Machine-learning estimates, not calculations

At the estimated r2SCAN+rVV10 level, tetragonal BaTe2(101) with a NaCl-type PaN(100) overlayer (remark: this method failed a lab check: work of separation) shows a work of separation of 1.55 J/m2. At the estimated r2SCAN+rVV10 level, cubic LaRh2(100) with a cubic VN(100) overlayer shows a work of separation of 2.38 J/m2. According to estimated r2SCAN+rVV10, P4/mmm FePt(001) on F-43m Li2AgSb(110) (remark: this method failed a lab check: work of separation) has a work of separation of 2.55 J/m2. At the estimated r2SCAN+rVV10 level, trigonal HfS2(0001) with an orthorhombic Nb2C(100) overlayer (remark: this method failed a lab check: work of separation) shows a work of separation of 1.86 J/m2. According to estimated r2SCAN+rVV10, chalcopyrite CuAlTe2(110) with a hexagonal YSi2(11-20) overlayer (remark: this method failed a lab check: work of separation) has a work of separation of 0.65 J/m2. At the estimated r2SCAN+rVV10 level, Fm-3m LaSe(100) on I4/mmm Ba2ZnN2(001) (remark: this method failed a lab check: work of separation) shows a work of separation of 1.8 J/m2. According to estimated r2SCAN+rVV10, cubic RuGe(100) with a tetragonal HfH2(112) overlayer (remark: this method failed a lab check: work of separation) has a work of separation of 3.42 J/m2. At the estimated r2SCAN+rVV10 level, cubic MgPd(100) with an orthorhombic PdSi(101) overlayer shows a work of separation of 3.03 J/m2. According to estimated r2SCAN+rVV10, P63/mmc Ta4AlC3(0001) on Fd-3m LuIr2(100) has a work of separation of 4.9 J/m2. According to estimated r2SCAN+rVV10, P63/mmc Zr2InN(0001) on Im-3m Li(111) has a work of separation of 1.86 J/m2. At the estimated r2SCAN+rVV10 level, M-LiTa3O8(110) with a cubic Mo3Ga(100) overlayer (remark: this method failed a lab check: work of separation) shows a work of separation of 1.45 J/m2. According to estimated r2SCAN+rVV10, matlockite-type NdOCl(001) with a cubic Fe3O4(100) overlayer (remark: this method failed a lab check: work of separation) has a work of separation of 0.76 J/m2.